# ML estimates for real and hypothetical materials

With ML-r2SCAN meta-GGA, we obtain for AgSr₂Sb₈ (space group P4/mmm, no. 123) an Im ε_inter at ħω = 1.5 eV of 27.8.

With ML-r2SCAN meta-GGA, we obtain for NiGa₃Tb₅CaLi (space group I4̄m2, no. 119) a plasmonic FOM (−Re ε/Im ε) at 633 nm of 0.08.

With ML-r2SCAN meta-GGA, we obtain for Pt₂BiRh (space group Amm2, no. 38) a reflectivity (633 nm) of 61.5 %.

Calculations on CoY₂PoO₆ (space group P2₁/c, no. 14) (temp. 300 K) with ML-r2SCAN+U yield a percentage of the inverse lifetime of heat-carrying phonons due to four-phonon collisions of 9.7.

With ML-r2SCAN meta-GGA, we obtain for Na₁₂AtI₂Br₃O₃ (space group P1̄, no. 2) (temp. 300 K) a median lifetime of heat-carrying phonons of 6.7 ps.

With ML-r2SCAN meta-GGA, we obtain for CaZrNb2O8 (space group P2) a maximum longitudinal piezoelectric stress coefficient of 1.25 C/m2.

Calculations on Ni₆YGe₆ (space group P4/mmm, no. 123) with ML-r2SCAN meta-GGA yield a dip reflectivity R_dip of 44.9 %.

With ML-r2SCAN meta-GGA, we obtain for Ni₉CrGe₂ (space group P4/mmm, no. 123) an unscreened Drude plasma energy of 2.33 eV.

With ML-r2SCAN meta-GGA, we obtain for BiCuPd₂ (space group P4/mmm, no. 123) an energy gain of the FM state over the most stable alternative spin configuration of -3 meV per magnetic atom.

With ML-r2SCAN meta-GGA, we obtain for TeSI₂Br₂ (space group C2/m, no. 12) a cohesive energy E_c of 1.91 eV atom⁻¹.

Calculations on Rh₄LaCaGe₄ (space group P4/mmm, no. 123) with ML-r2SCAN meta-GGA yield a CIE 1976 lightness of 73.6.

Calculations on Ru₃InNb₄ (space group P6₃/mmc, no. 194) with ML-r2SCAN meta-GGA yield a Pugh ratio (K/G) of 3.15.